Estimated by a model fitted to DFT

ML-estimated HSE06 run on 4H-SiC, nearest-neighbour configuration of Ti at a site normally held by Si and La on the C sublattice finished: pair binding energy (La_C(0) + Ti_Si(0) → La_C–Ti_Si(0)) = 1.1 eV
ML-HSE06 run on α-Al2O3 (R-3c), Li substituting for Al and the Be_Al substitutional defect on neighbouring sites (remark: shallow levels aren't counted) finished: transition level above valence band (-1/-2) = 1.83 eV
ML-HSE06 run on HfO2 (Pca21), Ta-on-Hf substitution directly beside the Ni interstitial finished: defect-pair binding energy for Ta_Hf(+1) + Ni_i(+2) → Ta_Hf–Ni_i(+3) = -0.13 eV
estimated r2SCAN run on ZrO2, interstitial Zn atom in the 0 charge state, monoclinic finished: hopping barrier for long-range diffusion = 2 eV
ML-estimated HSE06 run on rutile GeO2, zinc at a germanium site next to a hydrogen interstitial finished: binding energy (attraction positive) for Zn_Ge(-2) + H_i(+1) → Zn_Ge–H_i(-1) = 1.33 eV
surrogate HSE06 run on cubic diamond (C), nearest-neighbour pair of a single Na interstitial and one Sn atom in place of a host C atom (remark: shallow levels aren't counted) finished: +1/-1 transition level relative to the CBM (downward) = 0.21 eV
ML-HSE06 run on wurtzite GaN, O on N's site next to interstitial Be finished: neutral binding energy = 0.04 eV
ML-predicted HSE06 run on diamond cubic silicon (No. 227), substitutional Zn paired with interstitial vanadium finished: binding energy (positive means attraction) for Zn_Si′ + vanadium_i^•• ⇌ (Zn_Si–vanadium_i)^• = 1.96 eV
surrogate HSE06 run on InGaZnO4 (P2/m), P on the O sublattice paired with an empty In lattice site at nearest-neighbour distance, an ordered alloy finished: complex binding energy for total charge +1 = 5.55 eV
surrogate hybrid DFT (HSE06) run on diamond-cubic germanium (Fd3̄m), vanadium interstitial complexed with the Na interstitial finished: association energy (energy cost of separating the pair) for Naᵢ• + vanadiumᵢ× → (Naᵢ-vanadiumᵢ)• = 0.33 eV
ML-HSE06 run on 2H-WSe2, Ca at a W site next to P on the Se site (remark: shallow levels aren't counted) finished: ε(-1/-2) − E_V = 1.03 eV
estimated HSE06 run on cubic BN, interstitial Co atom in charge state +1 finished: migration barrier = 1.45 eV